ML-r²SCAN predicts that Li2IrGeS4 (Pc) (remark: without LO-TO splitting) has a highest zone-center phonon of 430 cm-1.
ML-r²SCAN predicts that SrCoAs2 (Cmcm) (remark: without LO-TO splitting) has a highest zone-center phonon of 267 cm-1.
ML-r²SCAN gives AgVMoTeO8 (P-1) (remark: without LO-TO splitting) a highest zone-center phonon of 961 cm-1.
ML-r2SCAN+U predicts that CuPtO(GeO4) (Pnma) (remark: without LO-TO splitting) has a highest zone-center phonon of 837 cm-1.
ML-r²SCAN predicts that Cs2AgPbBa6 (Fm-3m) (remark: without LO-TO splitting) has a highest zone-center phonon of 117 cm-1.
ML-r²SCAN predicts that Li3Ga3N4 (P-1) (remark: without LO-TO splitting) has a highest zone-center phonon of 730 cm-1.
ML-r2SCAN+rVV10 gives GaTaO4 (Pnc2) (remark: without LO-TO splitting) a highest zone-center phonon of 862 cm-1.
ML-r²SCAN gives Ti3Cu4Ge2 (P-62m) (remark: without LO-TO splitting) a highest zone-center phonon of 303 cm-1.
ML-r²SCAN predicts that LiTbS2 (R-3m) (remark: without LO-TO splitting) has a highest zone-center phonon of 310 cm-1.
ML-PBEsol+U predicts that Li4Tl2Ge6O17 (P-4) (remark: without LO-TO splitting) has a highest zone-center phonon of 858 cm-1.
ML-PBE0 predicts that KLa3Y2Ti2O12 (Pn-3) (remark: without LO-TO splitting) has a highest zone-center phonon of 754 cm-1.
ML-r²SCAN predicts that ordered Sn0.5Ge0.5Te (Cc) (remark: without LO-TO splitting) has a highest zone-center phonon of 153 cm-1.